Surrogate-model predictions

4H-SiC in P63mc, Pd_Si substitutional defect directly beside a single B atom replacing Si by surrogate HSE06 → association energy for B_Si(-1) + Pd_Si(0) → B_Si–Pd_Si(-1) 0.23 eV
wurtzite BeO, interstitial W atoms [+4] by estimated HSE06 → diffusion barrier 2.69 eV
cubic CeO2, nearest-neighbor pair of a carbon atom at an interstitial site and titanium at a cerium site by surrogate HSE06 (remark: shallow levels aren't counted) → thermodynamic charge transition level (+4/+2) from the valence band 2.24 eV
bixbyite In2O3 in Ia-3, single S atom replacing O as a nearest neighbour of one Ca atom in place of a host In atom by estimated HSE06 (remark: shallow levels aren't counted) → +1/-1 level relative to the VBM 2.1 eV
wurtzite GaN, complex of a single Al atom replacing Ga and W occupying one Ga site at nearest-neighbour separation by ML-estimated HSE06 → binding energy, neutral complex from neutral partners -0.01 eV
polar orthorhombic HfO2, Se-on-O substitution with one Si atom in place of a host O atom as its nearest neighbour by ML-HSE06 → neutral binding energy 1.41 eV
bixbyite Y2O3, Mg_Y substitutional defect immediately neighbouring the O vacancy by ML-predicted HSE06 → binding energy with the Fermi level at the conduction band's bottom -0.15 eV
In0.5Ga0.5As, with In and Ga in alternate (001) planes (the real alloy is mostly random), Mn occupying one In site directly beside the Li-on-In substitution by surrogate HSE06 (remark: shallow levels aren't counted) → (-1/-2) level measured from the valence band maximum 0.31 eV